| Compound | Theory | Energy per unit interface area [J m-2] |
|---|---|---|
| CoGa<sub>3</sub>/CdSe(0001) interface | ML-DFT (r2SCAN) | 0.54 |
| Hf/Ge(110) interface | ML-DFT (r2SCAN) | -0.90 |
| RhO<sub>2</sub>/InAlAs<sub>2</sub>(110) interface | ML-DFT (r2SCAN) | -4.80 |
| PtGa<sub>2</sub>/N-terminated diamond(100) interface | ML-DFT (r2SCAN) | 3.48 |
| MoP on GaN(0001) | ML-DFT (r2SCAN) | 1.40 |
| PdCoO<sub>2</sub>/GaN(0001) interface | ML-DFT (r2SCAN) | -1.58 |
| Ta<sub>3</sub>Au/Si(110) interface, with Al segregation | ML-DFT (r2SCAN) | 0.56 |
| V on N-terminated diamond(001) | ML-DFT (r2SCAN) | 0.81 |
| TaPt<sub>3</sub>/GaSb(110) interface | ML-DFT (r2SCAN) | 0.59 |
| α-FeSi<sub>2</sub>/Ge(110) interface | ML-DFT (r2SCAN) | 1.57 |
| ScPt<sub>3</sub>/In<sub>2</sub>AsP(001) interface | ML-DFT (r2SCAN) | 0.54 |
| ZrVSi/ZnS(110) interface | ML-DFT (r2SCAN) | -0.10 |
| ZrB<sub>12</sub>/InGaAs<sub>2</sub>(110) interface | ML-DFT (r2SCAN) | 1.62 |
| Ta<sub>5</sub>B<sub>6</sub>/AlP(001) interface | ML-DFT (r2SCAN) | 1.76 |
| ScCu/ZnS(110) interface | ML-DFT (r2SCAN) | -1.62 |
| ErZn<sub>12</sub>/ZnSe(110) interface | ML-DFT (r2SCAN) | 0.62 |